Machine-learning estimates (not simulated directly):

Within ML-r²SCAN, hexagonal FeNi3Rh3 (P63/m, hexagonal) is found to have an estimated energy gap of 0.00 eV.
Within ML-r²SCAN, orthorhombic Er2Al3N5 (Pmn21, orthorhombic) is found to have a static k value of 15.0.
Within ML-r2SCAN, from the Fermi surface, orthorhombic BaMg2Sn4 (Immm, orthorhombic) is found to have a direction-averaged plasma frequency of 4.08 eV.
Within ML-r²SCAN, a Co3Os/amorphous HfO2 gate stack (remark: a learned potential made the glass; this method failed a lab check) is found to have an effective work function of 4.32 eV.
Within ML-r2SCAN+rVV10, amorphous Zn53Ge33Sn14 oxide (remark: a learned potential made the glass) is found to have a dens. of 5.34 g/cm³.
Within ML-HSE06, melt-quenched amorphous Si0.86Mg0.14O1.544N0.211 (remark: a learned potential made the glass) is found to have an estimated energy gap including band tails of 4.97 eV.
tetragonal Ca2MgCrO6 (I4/m, tetragonal) was studied in ML-r²SCAN, where its hole mass equals 2.66 m_e.
Within ML-r²SCAN, the neutral V_Sn defect in tetragonal Sn2MnCd (I4mm, tetragonal) (Sn-rich) is found to have a defect formation energy of 0.62 eV.
Within ML-r2SCAN+rVV10 with HSE06 band edges, MgAl2O4 (001) with a Pb (111) overlayer is found to have an n-SBH of 3.11 eV.
The neutral V_Mg defect in cubic Mg3Ir4Si4 (I-43m, cubic) (Mg-rich) was studied in ML-r²SCAN, where its defect formation energy equals 2.04 eV.
Within ML-r2SCAN, quasi-harmonic to first order, tetragonal Tb5Zn4In (P4/mmm, tetragonal) is found to have a mean linear thermal expansion coefficient at room temperature from r2SCAN of 13.6 ×10⁻⁶ K⁻¹.
Within ML-r2SCAN+rVV10 with HSE06 band edges, monolayer PbI2 on Ca2N (remark: this method failed a lab check) is found to have an n-SBH of 0.85 eV.
Within ML-r²SCAN, a LaRh/amorphous HfSiO4 gate stack (remark: a learned potential made the glass; this method failed a lab check) is found to have an effective work function of 3.74 eV.
Within ML-r²SCAN, the (010) surface plane of orthorhombic CaAuIn2 (Cmcm, orthorhombic) is found to have a surface energy of 0.71 J m-2.
orthorhombic CuZn2 (Immm, orthorhombic) was studied in ML-r²SCAN, where its modulus of elasticity in shear equals 42.1 GPa.
The (100) surface of PtO (P42/mmc) was studied in ML-r²SCAN, where its workfunction equals 5.89 eV.
the InP–Zn0.75Hg0.25Te heterointerface, strained to InP (001) was studied in ML-HSE06 + spin-orbit coupling (remark: this method failed a lab check), where its valence band offset of the first layer with respect to the second layer equals -0.79 eV.
amorphous Ta59Ti41 oxide was studied in ML-r2SCAN+rVV10 (remark: a learned potential made the glass), where its E equals 99 GPa.
monoclinic FeGeVO5 (C2/c, monoclinic) was studied in ML-r2SCAN+U (remark: without LO-TO splitting), where its highest Γ-point phonon frequency equals 833 cm⁻¹.
the Pb0.5Ba0.5HfO3–LaScO3 heterointerface, strained to PrScO3 (001) was studied in an ML model of a dielectric-dependent hybrid + spin-orbit coupling (remark: this method failed a lab check), where its conduction band offset of the second layer with respect to the first layer equals 1.64 eV.
tetragonal CaY2Sn5Pd (P4/nmm, tetragonal) was studied in ML-r²SCAN, where its bulk elastic modulus equals 63 GPa.
triclinic Zr4Nb7Cu2Ge9 (P1, triclinic) was studied in ML-r²SCAN, where its ΔE_f equals -0.62 eV per atom.
orthorhombic Ni3Ge3In2 (Pmmm, orthorhombic) was studied in ML-r²SCAN, where its ΔE_f equals -0.08 eV per atom.
tetragonal Ra2Ta5O9 (P4/mmm, tetragonal) was studied in ML-r²SCAN, where its modulus of elasticity in shear equals 128 GPa.